Surrogate-model predictions for materials that may not exist.

PtSi₃As₂ in P1 / ML-r²SCAN / CBM effective mass: 0.231 m₀
C₆H₆N₄O₃Pb in P1̄ / ML-r2SCAN+rVV10 / CBM effective mass: 4.4 m₀
Sc₃CsTe₅ in Amm2 / ML-r2SCAN+rVV10 / CBM effective mass: 0.68 m₀
PbIrInCl6 in P-31c / ML-r2SCAN+rVV10 / CBM effective mass: 1.24 m₀
BiIn₂Tl₂I₉ in Pna2₁ / ML-r2SCAN+rVV10 / CBM effective mass: 0.76 m₀
TiBa₂O₄ in P3̄1m / ML-r²SCAN / CBM effective mass: 1.12 m₀
KMoO₆I in R3̄c / ML-r²SCAN / CBM effective mass: 3.5 m₀
Al₁₂Ba₇NaKO₂₄Te in Pm / ML-r²SCAN / CBM effective mass: 0.55 m₀
Ti₄GeSe₃O₁₆ in Cmm2 / ML-r2SCAN+rVV10 / CBM effective mass: 2.26 m₀
C4H8B8Si2 in C2/c / ML-r2SCAN+rVV10 / CBM effective mass: 2.20 m₀
Be7HgGe8As4P12 in P1, carriers: electrons / ML-HSE06 with spin-orbit coupling where it matters, over all directions / CBM effective mass: 0.42 m₀
Hg₃Np₃Li₄Na₂Br₂₄ in C2/m / ML-r2SCAN+rVV10 / CBM effective mass: 21.3 m₀